Machine-learned estimates follow: all values approximate what the named method would give, and none is a calculation or measurement. Some random noise has been added.

Result for an interstitial Pt atom bound to the vacancy-dopant cluster Al4V in Ge, ML-predicted HSE06 level, incremental binding energy (separate cluster and interstitial minus the combined complex, all neutral): about 4.3 eV.
Next is SiGe, ordered as zinc blende (the real alloy is random) with substitutional Sn on the Ge site sitting right next to Sc substituting for Si, where ML-predicted HSE06 puts the defect-pair binding energy (all species neutral, positive for attraction) at 0.1 eV.
The ML-predicted HSE06 result for the total cluster binding energy of the vacancy-centred In3V cluster in germanium (remark: all defects neutral) is 2.8 eV.
The attachment energy (one extra neutral interstitial joining a neutral cluster, positive if bound) obtained with ML-predicted HSE06 for an extra Al atom between lattice sites trapped by a single In2V defect in germanium is 3.5 eV.
Using ML-predicted HSE06, we find that the neutral complex binding energy for a pair of adjacent defects in SiGe, ordered as zinc blende (the real alloy is random) comprising Cu occupying one Ge site and a vacancy left by a missing Si atom is about 1.3 eV.
Question: For Ge with Cd at a site normally held by Ge sitting right next to substitutional Y, what is the binding energy (separated minus paired, all defects neutral) in ML-predicted HSE06? Answer: 1.2 eV.
Here the pairwise binding energy for Hf at an interstitial site as a nearest neighbour of Cu at an interstitial site in SiGe (remark: all defects neutral) is given by ML-predicted HSE06 as 0.7 eV.
[ML-predicted HSE06] The binding energy (cost of moving the two defects far apart, all species neutral) for vanadium substituting for Si paired with one Ni atom in place of a host Ge atom at nearest-neighbour distance in SiGe is 1.6 eV.
